Estimated by a model fitted to DFT

{"compound": "orthorhombic BaBr₂ (001) deposited on cubic CdSe (111)A", "method": "ML-predicted r²SCAN+rVV10", "ideal work of separation [J/m^2]": 0.4}
{"compound": "cubic TiRu (100) deposited on tetragonal PbF₄ (001)", "method": "ML-predicted r²SCAN+rVV10", "remark": "this method failed a lab check: work of separation", "ideal work of separation [J/m^2]": 8.01}
{"compound": "I4/mcm Ta2Ni(211) on Im-3m W(110)", "method": "ML-predicted r²SCAN+rVV10", "ideal work of separation [J/m^2]": 5.42}
{"compound": "bcc Na (110) deposited on hexagonal PbI₂ (0001) [4H polytype]", "method": "ML-predicted r²SCAN+rVV10", "remark": "this method failed a lab check: work of separation", "ideal work of separation [J/m^2]": 0.21}
{"compound": "cubic ZrRh₃ (110) deposited on cubic LaZn (110)", "method": "ML-predicted r²SCAN+rVV10", "ideal work of separation [J/m^2]": 4.21}
{"compound": "δ-NbN (100) deposited on GaSe (0001) (P6₃/mmc)", "method": "ML-predicted r²SCAN+rVV10", "remark": "this method failed a lab check: work of separation", "ideal work of separation [J/m^2]": 0.78}
{"compound": "monoclinic Pt₃Si (101̄) deposited on perovskite CaSnO₃ (001)", "method": "ML-predicted r²SCAN+rVV10", "remark": "this method failed a lab check: work of separation", "ideal work of separation [J/m^2]": 1.72}
{"compound": "fcc Pt (111) deposited on hcp Er (101̄1)", "method": "ML-predicted r²SCAN+rVV10", "ideal work of separation [J/m^2]": 5.32}
{"compound": "orthorhombic Na₂PtO₂ (001) deposited on orthorhombic CaTiO₃ (001)", "method": "ML-predicted r²SCAN+rVV10", "ideal work of separation [J/m^2]": 0.82}
{"compound": "Ag(111) on CaTiO3(001) (orthorhombic perovskite structure)", "method": "ML-predicted r²SCAN+rVV10", "remark": "this method failed a lab check: a work of adhesion's change between two substrates", "ideal work of separation [J/m^2]": 0.69}
{"compound": "C49 ZrSi₂ (021) deposited on trigonal MgI₂ (0001)", "method": "ML-predicted r²SCAN+rVV10", "remark": "this method failed a lab check: work of separation", "ideal work of separation [J/m^2]": 0.27}
{"compound": "tetragonal YB₄ (001) deposited on rhombohedral BaTiF₆ (011̄2)", "method": "ML-predicted r²SCAN+rVV10", "remark": "this method failed a lab check: work of separation", "ideal work of separation [J/m^2]": 1.42}
{"compound": "tetragonal CoSn₂ (100) deposited on rhombohedral InSe (0001)", "method": "ML-predicted r²SCAN+rVV10", "remark": "this method failed a lab check: work of separation", "ideal work of separation [J/m^2]": 0.3}
{"compound": "tetragonal K₂PdCl₄ (100) deposited on rhombohedral KLuS₂ (0001)", "method": "ML-predicted r²SCAN+rVV10", "ideal work of separation [J/m^2]": 0.79}
{"compound": "cubic Nb₃Pt (110) deposited on cubic Nb₃Sn (100)", "method": "ML-predicted r²SCAN+rVV10", "ideal work of separation [J/m^2]": 4.59}
{"compound": "tetragonal Mo₃B₂ (100) deposited on cubic LiZn (100)", "method": "ML-predicted r²SCAN+rVV10", "ideal work of separation [J/m^2]": 3.15}